Estimates for ideal, clean interfaces

| crystal | method | remark | result |
|---|---|---|---|
| rutile-structured TiO2(101) covered by Ce(111) | estimated r²SCAN+rVV10 | this method failed a lab check: a work of adhesion's change between two substrates | reversible work per unit area to separate the interface into two free surfaces 2.79 J/m² |
| ZnF2(100) [P4_2/mnm] covered by PbCl2(100) [Pnma] | estimated r²SCAN+rVV10 | - | work per unit area to separate the interface into two free surfaces 0.65 J/m² |
| Co2AlSi2(0001) [P-3m1] covered by Y2BiO2(001) [I4/mmm] | estimated r²SCAN+rVV10 | - | work per unit area to separate the interface into two free surfaces 2.54 J/m² |
| BaSiO3(001) [P2_12_12_1] covered by In(110) [I4/mmm] | estimated r²SCAN+rVV10 | this method failed a lab check: work of separation | work per unit area to separate the interface into two free surfaces 0.54 J/m² |
| YbPd(110) [Pm-3m] covered by Fe3Al(110) [Fm-3m] | estimated r²SCAN+rVV10 | - | work per unit area to separate the interface into two free surfaces 2.44 J/m² |
| CdGeAs2(110) [I-42d] covered by Fe(110) [Im-3m] | estimated r²SCAN+rVV10 | this method failed a lab check: work of separation | work per unit area to separate the interface into two free surfaces 2.46 J/m² |
| Te2SO7(110) [Pmn2_1] covered by FeRh(110) [Pm-3m] | estimated r²SCAN+rVV10 | this method failed a lab check: work of separation | work per unit area to separate the interface into two free surfaces 1.76 J/m² |
| P213 RhSi(111) on P63/mmc Ho(0001) | estimated r²SCAN+rVV10 | - | work per unit area to separate the interface into two free surfaces 4.08 J/m² |
| Ni3B(011) [Pnma] covered by ZrW2(110) [Fd-3m] | estimated r²SCAN+rVV10 | - | work per unit area to separate the interface into two free surfaces 6.35 J/m² |
| Li(100) [Im-3m] covered by LaZn(111) [Pm-3m] | estimated r²SCAN+rVV10 | - | work per unit area to separate the interface into two free surfaces 1.31 J/m² |
| CrSi2(10-10) [P6_222] covered by Cu(110) [Fm-3m] | estimated r²SCAN+rVV10 | this method failed a lab check: work of separation | work per unit area to separate the interface into two free surfaces 3.72 J/m² |
| Na(110) [Im-3m] covered by Nb2C(100) [Pnma] | estimated r²SCAN+rVV10 | - | work per unit area to separate the interface into two free surfaces 1.21 J/m² |